Approximate values from a learned model for known or invented materials.

CaAlNbO5 (space group Cc) by ML-DFT-r2SCAN -> cohesive energy 6.50 eV/atom
Sc₅In₅N₈ (space group Amm2) by ML-DFT-r2SCAN -> cohesive energy 5.10 eV/atom
InTi₄Te₈ (space group R3̄m) by ML-r2SCAN+rVV10 -> cohesive energy 3.96 eV/atom
CaGe2P2 (space group P42mc) by ML-r2SCAN+rVV10 -> cohesive energy 3.96 eV/atom
Sr₆ZnGa₆Cu (space group C2/m) by ML-DFT-r2SCAN -> cohesive energy 2.77 eV/atom
PrEuMnSbO₈ (space group P3̄m1) by ML-DFT-r2SCAN -> cohesive energy 5.37 eV/atom
CsF (space group Fm3̄m) by ML-r2SCAN+rVV10 -> cohesive energy 3.72 eV/atom
AcMg₃MnH₁₀ (space group Cm) by ML-DFT-r2SCAN -> cohesive energy 2.67 eV/atom
C13H15NO4Zn (space group P-1) by ML-r2SCAN+rVV10 -> cohesive energy 4.85 eV/atom
RuCo₃ (space group Cmcm) by ML-DFT-r2SCAN -> cohesive energy 4.97 eV/atom
YZn₄Co₆Si₂Ru₄ (space group P4₂/n) by ML-DFT-r2SCAN -> cohesive energy 4.51 eV/atom
CuGeSe₃ (space group P2₁/m) by ML-r2SCAN+rVV10 -> cohesive energy 3.45 eV/atom
C₁₇H₁₄Te₃S (space group P1̄) by ML-r2SCAN+rVV10 -> cohesive energy 4.96 eV/atom
Cs₃TlBr₄ (space group P2/c) by ML-r2SCAN+rVV10 -> cohesive energy 3.07 eV/atom
SrLaZnAgRh2 (space group Pmm2) by ML-DFT-r2SCAN -> cohesive energy 3.93 eV/atom
LaCu4Ir8 (space group I4/mmm) by ML-DFT-r2SCAN -> cohesive energy 6.04 eV/atom
Hf2PtCu3 (space group Fddd) by ML-DFT-r2SCAN -> cohesive energy 5.49 eV/atom
CaIn₂F₈ (space group C2/m) by ML-DFT-r2SCAN -> cohesive energy 4.40 eV/atom
SrMg₃Sc₁₂Cu₇Rh₈ (space group P4/mmm) by ML-DFT-r2SCAN -> cohesive energy 4.62 eV/atom
Mn₈H₉PdF₅ClS (space group P1̄) by ML-r2SCAN+rVV10 -> cohesive energy 3.53 eV/atom
Zr₂AgAl₃ (space group P1) by ML-DFT-r2SCAN -> cohesive energy 4.64 eV/atom
C16H22O10Pb2 (space group P-1) by ML-r2SCAN+rVV10 -> cohesive energy 4.73 eV/atom
Sc12ZnBi2N8 (space group P63/mmc) by ML-DFT-r2SCAN -> cohesive energy 5.68 eV/atom
Ni3SnRu (space group Pm-3m) by ML-DFT-r2SCAN -> cohesive energy 4.69 eV/atom